ML estimates for real and hypothetical materials (not simulated directly).

formula; symmetry; system; method; vacuum work function [eV]
hexagonal Ag3Au3In; P63/m; (10-10)-oriented surface; ML-DFT (r2SCAN); 4.55
cubic Sc2C; Fd-3m; (100)-oriented surface; ML-DFT (r2SCAN); 3.13
LuPt5; P6/mmm; (21-31) surface; ML-DFT (r2SCAN); 4.95
cubic BaRh2; Fd-3m; (331)-oriented surface; ML-DFT (r2SCAN); 2.49
hexagonal Ti7Ta; P-6m2; (11-20)-oriented surface; ML-DFT (r2SCAN); 3.37
cubic Cu3Mg; Pm-3m; (111)-oriented surface; ML-RPBE; 4.19
orthorhombic Sc4La3WN8; Pmmn; (001)-oriented surface; ML-DFT (r2SCAN); 2.17
monoclinic NaNbTe2; P21/m; (10-2)-oriented surface; ML-DFT (r2SCAN); 3.72
Ba3Ti2Al3; P63/mmc; (10-10) surface; ML-DFT (r2SCAN); 2.24
monoclinic Si7Tc3P8; P21/m; (001)-oriented surface; ML-DFT (r2SCAN); 5.03
Ti5Fe3; P4/mmm; (111) surface; ML-DFT (r2SCAN); 3.79
YInGe; Cmcm; (010) surface; ML-DFT (r2SCAN); 4.04